Rough figures, taken from calculations and perturbed at random

Crystal	Symmetry	System	Functional	Remark	Result
zinc-blende GaAs	F-43m	nearest-neighbor pair of the Ga vacancy and Zn in place of one Ga atom	approximate HSE06	Zn_Ga–v_Ga can rearrange into a lower defect	ε(-2/-3) above the valence band maximum 0.28 eV
cubic BN	-	C occupying one B site immediately neighbouring Be occupying one B site	approximate HSE06	-	transition level for 0/-2 relative to the VBM 6.31 eV
HfZrO4	Pc	Y on Zr's site next to interstitial H, an ordered alloy	approximate HSE06	-	transition level above valence band (0/-2) 3.61 eV
α-Al2O3	-	complex of Ge at an Al site and Mg replacing an Al atom	approximate HSE06	-	location of ε(+1/0) above the valence band edge 0.18 eV
beta-Ga2O3	C2/m	Ge_Ga substitution paired with magnesium replacing a gallium atom	approximate HSE06	-	transition level above valence band (+1/0) 0.5 eV
zinc-blende InP	-	Be replacing an In atom paired with P replacing an In atom	approximate HSE06	-	ε(+1/0) referenced to the valence band edge 1.22 eV